formula  space group  case  functional  defect formation energy [eV]
intermetallic LaY₂  Fd3̄m  neutral Y monovacancy, Y-rich conditions  ML-r2SCAN  1.57